Within ML-r²SCAN+U and HSE06, TlMoF4 (thallium molybdenum fluoride) in #15 is found to have a static dielectric constant κ of 13.3.
Within ML-r²SCAN, K2CdTe2O6 in #166 is found to have a static dielectric constant κ of 9.2.
Mg2MoO4 (magnesium molybdenum oxide) in #55 was studied in ML-HSE06, where its static dielectric constant κ equals 14.7.
CdGe5Bi2O9 in #2 was studied in ML-r²SCAN, where its static dielectric constant κ equals 13.9.
CuAlCr4S8 (copper aluminum chromium sulfide) in #216 was studied in ML-HSEsol, where its static dielectric constant κ equals 10.1.
Within ML-r²SCAN, K2NiP2 (potassium nickel phosphide) in #63 is found to have a static dielectric constant κ of 11.2.
Cu3Mo2O9 in P21/m was studied in ML-HSE06, where its static dielectric constant κ equals 7.9.
Within ML-r²SCAN and r²SCAN+rVV10, CaBiAgSe3 (calcium bismuth silver selenide) in #1 is found to have a static dielectric constant κ of 38.8.
Within ML-r²SCAN+U and PBEsol+U, CuNiRhF6 (copper nickel rhodium fluoride) in #102 is found to have a static dielectric constant κ of 11.5.
Within ML-r²SCANh, KC3 (potassium carbide) in #140 is found to have a static dielectric constant κ of 7.2.
BaSrTl2In2Se8 in P-42m was studied in ML-r²SCAN and r²SCAN+rVV10, where its static dielectric constant κ equals 15.1.
Within ML-r²SCAN and HSE06, Pd4Ir4LiNa3F24 in #2 is found to have a static dielectric constant κ of 5.73.
Within ML-r²SCAN+U+rVV10 and HSE06, MoAlMg2H4O7 in #36 is found to have a static dielectric constant κ of 7.0.
Within ML-r²SCAN, AlAm2TaO6 (aluminum americium tantalum oxide) in #87 is found to have a static dielectric constant κ of 32.3.
RbNaSiO3 in #12 was studied in ML-PBE0, where its static dielectric constant κ equals 6.7.
Within ML-r²SCAN, Zr3Ni3Sb4 in I-43d is found to have a static dielectric constant κ of 44.4.
Within ML-r²SCAN+U, with HSE06's ε∞, Ni2Zr3O8 (nickel zirconium oxide) in #12 is found to have a static dielectric constant κ of 19.7.
Within ML-r²SCANh, BaCaTi2O6 in Pm is found to have a static dielectric constant κ of 63.2.
Ca2PbSnTe4 (calcium lead tin telluride) in #123 was studied in ML-r²SCAN and r²SCAN+rVV10, where its static dielectric constant κ equals 94.
Ag4SeTe in #99 was studied in ML-r²SCAN, where its static dielectric constant κ equals 16.2.
Within ML-r²SCAN, K2SnSc2O6 (potassium tin scandium oxide) in #139 is found to have a static dielectric constant κ of 11.6.
Within ML-r²SCAN and r²SCAN+rVV10, AlGe2Sb in I-42d is found to have a static dielectric constant κ of 15.9.
ZnMgS2 (zinc magnesium sulfide) in #160 was studied in ML-HSE06+D3, where its static dielectric constant κ equals 7.3.
Pb2HfZrO6 (lead hafnium zirconium oxide) in #160 was studied in ML-HSE06, where its static dielectric constant κ equals 98.
Within ML-r²SCAN, Zn3GaN3 (zinc gallium nitride) in #36 is found to have a static dielectric constant κ of 18.0.
yttrium tantalate (YTaO4) in #13 was studied in ML-r²SCAN, where its static dielectric constant κ equals 16.1.
SbMn2O5 in #55 was studied in ML-r²SCAN+U and HSE06, where its static dielectric constant κ equals 14.4.
Within ML-r²SCAN, BaIn2O4 in Fd-3m is found to have a static dielectric constant κ of 11.5.
Within ML-r²SCAN+U and HSE06, Sr2CoO6H6 in #14 is found to have a static dielectric constant κ of 12.1.
IrMo3Na9Ba3O21 in #14 was studied in ML-r²SCAN and r²SCAN+rVV10, where its static dielectric constant κ equals 14.8.
MoCr5Sc5NaO26 in #166 was studied in ML-r²SCAN, where its static dielectric constant κ equals 12.2.
AgAlSeS in Cc was studied in ML-r²SCAN, where its static dielectric constant κ equals 8.1.